# Surrogate-model predictions for possibly hypothetical materials

When K (110)/MgO (110) (rock salt type) is calculated with ML-r2SCAN+rVV10 (remark: this method failed a lab check), the work of separation is 0.81 J/m².
We ran ML-r2SCAN+rVV10 on Ni (111)/TiC (110) (rock salt type) (remark: this method failed a lab check) and found that its work of separation is 4.81 J/m².
When La (111)/V-terminated V$_{2}$AlC (0001) (211 MAX type) is calculated with ML-r2SCAN+rVV10 (remark: this method failed a lab check), the work of separation is 3.00 J/m².
When Cd(0001) on Sn-ended Zr2SnC(0001) (211 MAX structure) is calculated with ML-r2SCAN+rVV10 (remark: this method failed a lab check), the work of separation is 1.36 J/m².
When Os (0001)/Al-terminated Ti$_{2}$AlC (0001) (211 MAX type) is calculated with ML-r2SCAN+rVV10 (remark: this method failed a lab check), the work of separation is 4.66 J/m².
When Rh (111)/ZrSiO$_{4}$ (100) (zircon type) is calculated with ML-r2SCAN+rVV10 (remark: this method failed a lab check), the work of separation is 1.10 J/m².
We ran ML-r2SCAN+rVV10 on Ca (111)/N-terminated TaN (11$\bar{2}$1) (ε-TaN structure) (remark: this method failed a lab check) and found that its work of separation is 2.37 J/m².
When RuAl (110)/Ti-terminated Ti$_{5}$Si$_{3}$ (10$\bar{1}$1) (Mn5Si3 type) is calculated with ML-r2SCAN+rVV10 (remark: this method failed a lab check), the work of separation is 4.04 J/m².
When Pb(111) on CaTiO3(001) (orthorhombic perovskite structure) is calculated with ML-r2SCAN+rVV10 (remark: this method failed a lab check), the work of separation is 0.48 J/m².
We ran ML-r2SCAN+rVV10 on Na (110)/AlN (10$\bar{1}$0) (wurtzite type) (remark: this method failed a lab check) and found that its work of separation is 0.96 J/m².
When La (111)/Ta$_{2}$O$_{5}$ (100) (B-type pentoxide type) is calculated with ML-r2SCAN+rVV10 (remark: this method failed a lab check), the work of separation is 2.10 J/m².
When Sc(0001) on YF3(010) (β-YF3 structure) is calculated with ML-r2SCAN+rVV10 (remark: this method failed a lab check), the work of separation is 0.93 J/m².
We ran ML-r2SCAN+rVV10 on AgMg (110)/Ti-terminated Ti$_{2}$SC (0001) (211 MAX type) (remark: this method failed a lab check) and found that its work of separation is 3.03 J/m².
We ran ML-r2SCAN+rVV10 on Hf(0001) on YF3(010) (β-YF3 structure) (remark: this method failed a lab check) and found that its work of separation is 0.86 J/m².
We ran ML-r2SCAN+rVV10 on Re (0001)/Y$_{2}$SiO$_{5}$ ($\bar{1}$11) (X2 oxyorthosilicate type) (remark: this method failed a lab check) and found that its work of separation is 1.31 J/m².
We ran ML-r2SCAN+rVV10 on AgMg (110)/Al$_{2}$O$_{3}$ (0001) (corundum structure) (remark: this method failed a lab check) and found that its work of separation is 1.49 J/m².